Estimates from a network trained on simulations for known or invented materials.

| crystal | functional | remark | separation work [J m⁻²] |
|---|---|---|---|
| cubic Cu₃Au(110) deposited on cubic InP(110) | ML-r2SCAN+rVV10 | this method failed a lab check | 1.90 |
| monoclinic HfZrO₄(10-2) [ferroelectric hafnia (210)] deposited on trigonal Ta₂N(11-2-1) | ML-r2SCAN+rVV10 | this method failed a lab check | 2.52 |
| P6/mmm YCu5(10-10) on Pm-3m Ca3PN(100), fit 3 | ML-r2SCAN+rVV10 | this method failed a lab check | 1.89 |
| P42/mnm IrO2(100) on C2/m AlNbO4(20-1) | ML-r2SCAN+rVV10 | this method failed a lab check | 1.07 |
| Pm-3m BaZrO3(100) on F-43m TiNiSn(100) | ML-r2SCAN+rVV10 | this method failed a lab check | 1.74 |
| hexagonal Zn(0001) deposited on orthorhombic BaB₂Se₆(001) | ML-r2SCAN+rVV10 | this method failed a lab check | 0.35 |
| cubic HfB₁₂(100) deposited on orthorhombic CoB(210) | ML-r2SCAN+rVV10 | this method failed a lab check | 3.95 |
| cubic Nb₃Au(110) deposited on rhombohedral RbSmO₂(10-14) | ML-r2SCAN+rVV10 | this method failed a lab check | 1.70 |
| Cmcm ZrSi2(010) on R-3m BaGeF6(11-20) | ML-r2SCAN+rVV10 | this method failed a lab check | 0.93 |
| Fm-3m Pt(111) on Cmc21 SrBi2Ta2O9(110) | ML-r2SCAN+rVV10 | this method failed a lab check | 1.14 |
| hexagonal Pt₂Si₃(10-10) deposited on tetragonal Bi₂O₂Te(101) | ML-r2SCAN+rVV10 | this method failed a lab check | 1.30 |
| rhombohedral RbPrSe₂(10-14) deposited on cubic GaAs(110) | ML-r2SCAN+rVV10 | this method failed a lab check | 0.41 |